These calculated values have been blurred a little, so none is exact.

Approximate DFT (r2SCAN) upper-bound migration barrier for 3D percolation for chromium diffusing interstitially in ordered In₀.₅Ga₀.₅As (P4̄m2, tetragonal, ordered zinc-blende, q = +1, unpaired electrons: 5): 0.71 eV.
The (+4/+2) defect level above the top of the valence band that approximate DFT (r2SCAN) assigns to a nitrogen dopant on an oxygen site paired with a nitrogen dopant on an oxygen site in anatase titania (remark: a level of N_O–N_O may be missing) is about 2.0 eV.
For rhenium in gold at 400 K, the free energy of solute segregation to grain boundaries at the approximate DFT (r2SCAN) level of theory is -0.03 eV.
Using approximate dielectric-dependent hybrid with spin–orbit coupling, we find that the conduction band discontinuity ΔEc (positive if higher in β-Al₁.₅In₀.₂₅Ga₀.₂₅O₃) for β-Al0.5Ga1.5O3/β-Al1.5In0.25Ga0.25O3 on β-Al0.5Ga1.5O3(−201) is 0.49 eV.
Based on approximate HSE06 with spin–orbit coupling, the segregation energy with respect to a bulk site for B for Si in plane 2 (site 2, with 1 Zr and 4 Si as neighbours) at a contact of amorphous Zr0.50Si0.50 on Si, sample 2 is estimated at about -0.86 eV.
When the Ba₂NF(011̄2)/cubic HfO₂(111) interface is treated with approximate r2SCAN+rVV10 with HSE06 band edges, the conduction band discontinuity ΔEc (positive if higher in Ba₂NF) is about 0.9 eV.
Evaluating the conduction band discontinuity ΔEc (positive if higher in HfS₂) for a bilayer with HfS₂ on top of MoS₂ with approximate r2SCAN+rVV10 with HSE06 band edges gives -1.06 eV.
For a bilayer with MoSi₂N₄ on top of In2Se3-oct (remark: this method failed a lab check: barrier for holes), the approximate r2SCAN+rVV10 with HSE06 band edges valence band discontinuity ΔEv (positive if higher in In₂Se₃-oct) is -0.32 eV.
The approximate r2SCAN+rVV10 with HSE06 band edges value of the valence band discontinuity ΔEv (positive if higher in SnSe₂) for a bilayer with PdS₂ on top of SnSe₂ (remark: this method failed a lab check: barrier for holes) is -0.33 eV.
